Machine-learning estimates, not calculations

{"formula": "InP", "case": "Cl–Te complex (Cl_{P}–Te_{P})", "xc": "estimated HSE06", "remark": "shallow levels aren't counted", "transition level above valence band (+3/+1) [eV]": 0.82}
{"formula": "molybdenite (MoS2)", "sg": "No. 194", "case": "Nb–vacancy complex (Nb_{Mo}–v_{Mo})", "xc": "surrogate HSE06", "binding energy (positive if they attract) (Nb_Mo(-1) + v_Mo(-2) → Nb_Mo–v_Mo(-3)) [eV]": -0.64}
{"formula": "GaN", "case": "vacancy–Cu complex (v_{Ga}–Cu_{i})", "xc": "ML-estimated HSE06", "binding energy (positive if they attract) (between neutral defects) [eV]": 5.36}
{"formula": "sapphire (Al2O3)", "case": "C–Mn complex (C_{O}–Mn_{Al})", "xc": "ML-predicted HSE06", "remark": "shallow levels aren't counted", "transition level above valence band (-1/-2) [eV]": 4.79}